# Approximate values from a learned model for known or invented materials (not first-principles results)

Formula	Space group	System	Theory	Remark	Result
Ca in Al at 700 K	-	-	ML-r2SCAN meta-GGA	-	intergranular segregation free energy -1.07 eV
Mg2CoCu	Fm-3m, cubic	neutral Cu vacancy defect, Cu-rich regime	ML-r2SCAN meta-GGA	-	defect formation enthalpy ΔH_f 0.45 eV
ScTi9N12 (001) surface	P2/m, monoclinic	-	ML-r2SCAN meta-GGA	-	specific surface energy 1.37 J/m²
Sr2YCoO5	P21/c, monoclinic	-	ML-r²SCAN+U	-	bulk modulus B 98 GPa
CaIn6GePt3	P-31m, trigonal	-	ML-r2SCAN meta-GGA	-	formation energy from the elements -0.54 eV atom⁻¹
Cd0.1875Mg0.8125S/GaAs0.8125Sb0.1875 interface, strained to Ge (110)	-	-	ML-HSE06+SOC	this method failed a lab check	ΔE_c (second layer relative to the first layer) -0.22 eV
ZnRh (100) surface	P4/mmm, tetragonal	-	ML-r2SCAN meta-GGA	-	specific surface energy 2.04 J/m²
Ru3Ti/amorphous ZrO2	-	-	ML-r2SCAN meta-GGA	a learned potential made the glass; this method failed a lab check	metal gate effective work function 4.27 eV
(In,Eu)O_x-inserted amorphous SiO2/HfO2 (inserted cations: 50% In, 50% Eu)	-	-	ML-r2SCAN meta-GGA	a learned potential made the glass; this method failed a lab check; the HfO2 is largely crystalline	threshold voltage shift -0.296 V
HfWAs (101) surface	Pnma, orthorhombic	-	an ML model of the study of adsorption in HSE06 (starting from r²SCAN's structures)	-	hybrid-DFT (HSE06) adsorption energy for *O -2.48 eV
Si2Hf2Ge11O30	C2/m, monoclinic	-	ML-r²SCAN+rVV10	-	modulus of elasticity in shear 142 GPa
YbCrO3	Pnma, orthorhombic	-	ML-HSE06 hybrid DFT	-	estimated bandgap 3.15 eV
K2SbBr5 (001) surface	P-1, triclinic	-	ML-r²SCAN+rVV10	-	VBM depth below vacuum 6.31 eV
Ru2P (111) surface	Fm-3m, cubic	-	ML-r2SCAN meta-GGA	-	work function 4.73 eV
Sb(0001) on top of GaPO4(01−12)	-	-	ML-r²SCAN+rVV10 with HSE06 band edges	-	Schottky barrier Φ_n 2.20 eV
Tb3AgO6	P-1	at 300 K	ML-r2SCAN meta-GGA	-	isotopically pure lattice thermal conductivity 6.6 W m-1 K-1
Pd(111) contact to ML PtTe2	-	-	ML-r²SCAN+rVV10	-	unrelaxed separation energy per unit area 1.93 J/m²
Ga on H-terminated diamond(001)	-	-	ML-r²SCAN with HSE06 band edges	this method failed a lab check	Schottky barrier Φ_n 4.91 eV
YCu4P2 (211) surface	P42/mnm, tetragonal	-	ML-r2SCAN meta-GGA	-	OOH adsorption energy (r2SCAN) 2.27 eV
CoTa glass (atomic ratio Co:Ta = 73:27)	-	-	ML-r2SCAN meta-GGA	a learned potential made the glass	density ρ 12.09 g/cm^3
MgO(100)/rhombohedral LaAlO3(0001) stack	-	-	ML-r²SCAN+rVV10 with HSE06 band edges	-	ΔE_v (film relative to the substrate) 1.57 eV
F-43m YNiSb(100) on C2/m Hf2Te(001)	-	-	ML-r²SCAN+rVV10	this method failed a lab check	W_sep 1.61 J/m²
Hf19.4Si12.3Al3.5O57N7.8 glass	-	-	ML-r²SCAN+rVV10	a learned potential made the glass	formation energy E_f -3.13 eV atom⁻¹
Cu2WS4(001)/PbF2(111) stack	-	-	ML-r²SCAN+rVV10 with HSE06 band edges	-	ΔE_v (film relative to the substrate) 1.00 eV
I-42d CuInTe2(110) on Pnma Sr3SiO(010), fit 3	-	-	ML-r²SCAN+rVV10 with HSE06 band edges	-	ΔE_v (film relative to the substrate) -0.63 eV
amorphous Ca39C35Te26 oxide	-	-	ML-r2SCAN meta-GGA	a learned potential made the glass	static relative permittivity ε_r 11.6
Cu2GaAlSe4	I-42m, tetragonal	Ca-on-Cu substitution, under the most favorable growth conditions for the defect	ML-r²SCAN with HSE06 band edges	further charges may be stable	formation energy (E_F = E_g/2) 1.71 eV
Zr5Ge3 on c-BN(001)	-	-	ML-r2SCAN meta-GGA	-	interfacial energy γ 3.32 J/m²
Al18.2Zr11.6Ti6.5O63.6 glass	-	-	ML-r2SCAN meta-GGA	a learned potential made the glass	static relative permittivity ε_r 16.3
Ac4SbSi2O8Cl	P21/m, monoclinic	-	ML-r²SCAN+rVV10	-	effective mass of holes 1.18 mₑ
YLiSe2 (101) surface	P212121, orthorhombic	from the bulk band edges	ML-r2SCAN meta-GGA	-	VBM depth below vacuum 5.56 eV
Ra2ThOsO6	R-3m, rhombohedral	-	ML-r2SCAN meta-GGA	-	formation energy from the elements -2.71 eV atom⁻¹